crystal & symmetry & case & theory & remark & transition level above valence band (+1/0) [eV] \\
\hline
Na2CdF4 & Fd-3m & point defect Er_Cd & ML-r²SCAN with HSE06 band edges & further charges may be stable; 4f levels left out & 5.45 \\
MgCdSe2 & P-4m2 & Al on Mg's site & ML-r²SCAN+rVV10 with HSE06 band edges & further charges may be stable & 2.47 \\